Surrogate-model predictions

Task: estimate the estimated r2SCAN+rVV10 result for C2/m Ni3Sn4(001) on R-3m KPrO2(0001) (remark: this method failed a lab check: work of separation).
Answer: W_sep 0.45 J/m^2

Task: estimate the estimated r2SCAN+rVV10 result for Fm-3m TiN (100) grown on I4_1/a CaZnF4 (112) (remark: this method failed a lab check: work of separation).
Answer: W_sep 1.14 J/m^2

Task: estimate the estimated r2SCAN+rVV10 result for Fm-3m Ca (111) grown on P4/nmm TaMoN (001).
Answer: W_sep 1.38 J/m^2

Q: What does estimated r2SCAN+rVV10 give for Pm-3m SrHg(110) on P63/mcm Hf5Ge3(10-10)?
A: The W_sep is 2.17 J/m^2.

Task: estimate the estimated r2SCAN+rVV10 result for Pm-3m HoTl (111) grown on P6_3/mmc Be (0001).
Answer: W_sep 2.18 J/m^2

Q: What does estimated r2SCAN+rVV10 give for C2/m Nb6C5 (110) grown on R-3m Pt2Te3 (0001)?
A: The W_sep is 1.62 J/m^2.

Q: What does estimated r2SCAN+rVV10 give for P6_3/mmc LiNbO2 (0001) grown on R-3m Sr3V2O8 (0001)?
A: The W_sep is 1.98 J/m^2.

Task: estimate the estimated r2SCAN+rVV10 result for P63/mmc Tm(0001) on P-3m1 Ge2Sb2Te5(0001) (remark: this method failed a lab check: work of separation).
Answer: W_sep 2.06 J/m^2

Q: What does estimated r2SCAN+rVV10 give for P63/mmc BaAgP(0001) on Fm-3m CeO2(111)?
A: The W_sep is 0.82 J/m^2.

Q: What does estimated r2SCAN+rVV10 give for P6_3/mmc PdTe (0001) grown on Fm-3m YH2 (110)?
A: The W_sep is 2.41 J/m^2.

Q: What does estimated r2SCAN+rVV10 give for P6/mmm TaB2 (10-11) grown on I4_1/amd Sn (110)?
A: The W_sep is 1.52 J/m^2.

Q: What does estimated r2SCAN+rVV10 give for C2/m NbSb2 (001) grown on P2/c ScTaO4 (110) (remark: this method failed a lab check: work of separation)?
A: The W_sep is 1.55 J/m^2.

Task: estimate the estimated r2SCAN+rVV10 result for F-43m GaAs (100) grown on Pnma LaAsTe (001).
Answer: W_sep 0.87 J/m^2

Task: estimate the estimated r2SCAN+rVV10 result for Pm-3m LaZn(111) on P63/mmc SrIn2P2(0001) (remark: this method failed a lab check: work of separation).
Answer: W_sep 2.31 J/m^2

Q: What does estimated r2SCAN+rVV10 give for Fm-3m Co2FeAl (110) grown on P6_3/mmc Hf3Al3C5 (0001)?
A: The W_sep is 3.52 J/m^2.

Task: estimate the estimated r2SCAN+rVV10 result for I4/mmm NbGa3 (112) grown on R-3m LiPb (11-20).
Answer: W_sep 1.53 J/m^2